## film of hexagonal Ho(10-11) on hexagonal LiO(10-12)
ML-r²SCAN+rVV10 with HSE06 band edges results
remark: this method failed a lab check; 4f levels left out
electron barrier: 1.20 eV

## Immm Ti3B4(001) on F-43m CdSe(110), fit 3
ML-r²SCAN+rVV10 with HSE06 band edges results
remark: this method failed a lab check
electron barrier: -0.30 eV

## P63/mmc Tc(0001) on Fm-3m MgO(100), fit 2
ML-r²SCAN+rVV10 with HSE06 band edges results
remark: this method failed a lab check
electron barrier: 3.25 eV

## Fd-3m LaNi2(100) on I-42d CdGeP2(110), fit 2
ML-r²SCAN+rVV10 with HSE06 band edges results
remark: this method failed a lab check
electron barrier: 0.81 eV

## film of anti-ThCr2Si2-type Gd2BiO2(001) on trigonal SrMg2Sb2(10-11)
ML-r²SCAN+rVV10 with HSE06 band edges results
remark: this method failed a lab check; 4f levels left out
electron barrier: 0.30 eV

## P21/c MoO2(100) on Fm-3m BaTe(100)
ML-r²SCAN+rVV10 with HSE06 band edges results
remark: this method failed a lab check
electron barrier: 1.18 eV

## film of cubic TaC(100) on hexagonal GaS(0001)
ML-r²SCAN+rVV10 with HSE06 band edges results
remark: this method failed a lab check
electron barrier: 0.13 eV

## film of monoclinic NbTe2(10-1) on tetragonal Cu2WS4(001)
ML-r²SCAN+rVV10 with HSE06 band edges results
remark: this method failed a lab check
electron barrier: 0.86 eV

## film of 3C-Ag(111) on orthorhombic RuGa2(001), fit 2
ML-r²SCAN+rVV10 with HSE06 band edges results
remark: this method failed a lab check
electron barrier: 0.82 eV

## film of monoclinic CuAl(11-2) on β-Li3Sb(100)
ML-r²SCAN+rVV10 with HSE06 band edges results
remark: this method failed a lab check
electron barrier: 0.75 eV

## film of cubic Ir(100) on monoclinic SrBi2O4(100)
ML-r²SCAN+rVV10 with HSE06 band edges results
remark: this method failed a lab check
electron barrier: 1.26 eV

## film of monoclinic TaSb2(001) on trigonal GaPO4(0001)
ML-r²SCAN+rVV10 with HSE06 band edges results
remark: this method failed a lab check
electron barrier: 1.99 eV